formula; symmetry; theory; figure of merit ρ0λ [×10⁻¹⁶ Ω m²]
NbRuGaAu; Pmmm; ML-r2SCAN; 11.2
Pd5CaSb2; Immm; ML-r2SCAN; 16.7
Au2WSn2Ga2Nb; P4/mmm; ML-r2SCAN; 21.8
FeMg2Mn2; I4/mmm; ML-r2SCAN; 18.4
Sn4Pd3MgSr2; P-4m2; ML-r2SCAN; 15.0
Ag2FeZr3Hf3; P-62m; ML-r2SCAN; 16.9
MgZr2Sc2Zn6Pd6; Cm; ML-r2SCAN; 17.4
Zr2CuP; Pnma; ML-r2SCAN; 18.3
AuPtSrGe2; I-4m2; ML-r2SCAN; 12.7
Fe2Sc8Te; C2/m; ML-r2SCAN; 43.3
IrFeZn2Ge2; P4/m; ML-r2SCAN; 41.8
La2PtAu3Ge4; P-4m2; ML-r2SCAN; 16.7
Au3Pt2Pd8Fe2Mg3; Pm; ML-r2SCAN; 17.0
ZnCrNi4; F-43m; ML-r2SCAN; 11.8
OsCa2C2; C2/m; ML-r2SCAN; 35.0
TiNb2Cu; P4/nmm; ML-r2SCAN; 8.5
CuCrLa3; P-1; ML-r2SCAN; 31.8
Pt5Cu5Mg2La8; P4/mmm; ML-r2SCAN; 23.2
Pt13AgCu4Sr2; P4/mmm; ML-r2SCAN; 13.7
Zr2TlBa3O9; P-3m1; ML-r2SCAN; 45.9
La6Pt2C; P21/c; ML-r2SCAN; 34.0
LaMgTaTlGe3; P-6m2; ML-r2SCAN; 25.1
Sb3TeS6; P21/m; ML-r2SCAN+rVV10; 130
Mn7Zr5; P-1; ML-r2SCAN; 31.1
Au5Cu6Ca2; P-3c1; ML-r2SCAN; 15.5
AgInGe; P-62m; ML-r2SCAN; 15.4
PdNi6Cr2; C2/m; ML-r2SCAN; 14.5
Fe7AuAs2; I4/mmm; ML-r2SCAN; 14.6
Ta2GeN; P6_3/mmc; ML-r2SCAN; 11.9
Al6Zn; Cmcm; ML-r2SCAN; 8.1
Mn3Ta2Ge; C2/m; ML-r2SCAN; 22.5
ScSn4Se5; P-3; ML-r2SCAN; 61.8